Rough figures, taken from calculations and perturbed at random.

We consider Taᵢ migration in zircon-type HfO₄Si (charge state +5), for which the approximate r2SCAN Em (3D, upper bound) is 1.50 eV.
In approximate r2SCAN+rVV10 with HSE06 band edges, the conduction band step from In₄Se₃ to AgBr associated with Fm-3m AgBr(100) on Pnnm In4Se3(010) is -0.19 eV.
For a system consisting of ML MoTe₂ supported on Ru(112̄0), the approximate r2SCAN+rVV10 unrelaxed W_sep is 1.51 J m-2.
Approximate HSE06 | a vacancy of O next to a vacancy of O in HfO2 (Pca21) | metastable charge-state transition level (3-/4-) referenced to the VBM | 4.93 eV
